Estimates for ideal, clean interfaces

HfB2 (11-20) covered by hexagonal Co (0001)
functional: ML-estimated r2SCAN+rVV10
W_sep: 4.2 J m⁻²

B-terminated MgB2 (10−14) covered by Mg (0001)
functional: ML-estimated r2SCAN+rVV10
remark: this method has passed no lab check, and failed one on pairs that react
W_sep: 1.6 J m⁻²

Im-3m Nb(110) on C2/m Ca3V2O8(100)
functional: ML-estimated r2SCAN+rVV10
remark: this method failed a lab check: work of separation
W_sep: 1.7 J m⁻²

InGaO3 (11-20) covered by SrHfO3 (010)
functional: ML-estimated r2SCAN+rVV10
W_sep: 2.2 J m⁻²